# ML estimates for materials that may not exist

Crystal; Space group; Case; Theory; Remark; Result
orthorhombic osmium sesquisilicide; Pbcn; Sb incorporated on the Si sublattice (SbSi); ML-r2SCAN with HSE06 band edges; further charges may be stable; (+/0) charge transition level above the VBM 1.42 eV
orthorhombic Y₃Pt₄Al₄; Immm; -; ML-DFT (r2SCAN); -; bulk modulus 125 GPa
tetragonal La₃Au₂Zn; P4/mmm; -; ML-DFT (r2SCAN); -; shear elastic modulus 21.0 GPa
tetragonal TaNOF₆; P4₂cm; -; ML-r2SCAN+rVV10; -; estimated energy band gap 3.49 eV
monoclinic BrSnO(AsO₄); C2/c; Sr incorporated on the Br sublattice (SrBr); ML-r2SCAN with HSE06 band edges; further charges may be stable; (+/0) charge transition level above the VBM 1.94 eV
a-SiS (atomic ratio Si:S = 28:72); -; -; ML-hybrid DFT (HSE06); a learned potential made the glass; estimated electronic gap not counting tail states 3.84 eV
cubic ZrRu (100) on top of cubic KBr (100); -; -; ML-r2SCAN+rVV10 with HSE06 band edges; this method failed a lab check; Ec − EF at the interface 1.07 eV
monoclinic Sc₈Zr₄In; C2/m; -; ML-DFT (r2SCAN); -; ħω_p 1.80 eV
triclinic Mg₁₅Fe₉SbP₃; P1̄; -; ML-DFT (r2SCAN); -; ΔEf -0.11 eV/atom
KNbO₃/SrHfO₃ heterostructure grown on Sr₀.₅Pb₀.₅HfO₃(001); -; -; an ML model of a dielectric-dependent hybrid + spin-orbit coupling; this method failed a lab check; VBO (first layer relative to the second layer) 0.75 eV
cubic PrH₂ (110) on top of cubic BeSe (110); -; -; ML-r2SCAN+rVV10 with HSE06 band edges; "this method failed a lab check; 4f levels left out"; Ec − EF at the interface 0.67 eV
KHgCl3; Pnma; -; ML-r2SCAN+rVV10; -; ΔEf -1.44 eV/atom
CoBa/a-Al₂O₃ gate stack; -; -; ML-DFT (r2SCAN); a learned potential made the glass; work of separation with slabs frozen at the interface geometry 1.89 J/m²
rhombohedral Na₄AlRh₃O₈; R3̄m; -; ML-DFT (r2SCAN); -; hole mass 4.4 mₑ
Bi in Mo at 600 K; -; -; ML-DFT (r2SCAN); -; free energy of solute segregation to grain boundaries -1.64 eV
In2Te5; Imma; -; ML-r2SCAN+rVV10; -; bulk modulus 21.2 GPa